Estimates for ideal, clean interfaces

surrogate r2SCAN+rVV10 gives BaBiO3(111) [C2/m] on AlInAs2(112) [P-4m2] [zincblende (110)] a work of separation W_sep of 1.92 J m⁻².

surrogate r2SCAN+rVV10 predicts that Rh(001) deposited on Sr-ended orthorhombic perovskite-type SrSnO3(010) (remark: this method failed a lab check: a work of adhesion's change between two substrates) has a work of separation W_sep of 1.23 J m⁻².

surrogate r2SCAN+rVV10 gives Pd3S(110) [Cmcm] on ZnWO4(010) [P2/c] (remark: this method failed a lab check: work of separation) a work of separation W_sep of 0.8 J m⁻².

surrogate r2SCAN+rVV10 predicts that Cmcm Sr3Sn2O7(100) on F-43m AlAs(100) has a work of separation W_sep of 1.53 J m⁻².

surrogate r2SCAN+rVV10 predicts that NbRu(111) [P4/mmm] on Pd3Te2(010) [Cmcm] has a work of separation W_sep of 3.45 J m⁻².

surrogate r2SCAN+rVV10 gives P42/mnm RuO2(100) on Fd-3m LaPt2(110) a work of separation W_sep of 3.62 J m⁻².

surrogate r2SCAN+rVV10 predicts that Pm-3m NbIr3(100) on Pm-3m TaIr3(100) has a work of separation W_sep of 7.98 J m⁻².

surrogate r2SCAN+rVV10 gives V(110) [Im-3m] on LaGa2(10-12) [P6/mmm] a work of separation W_sep of 3.1 J m⁻².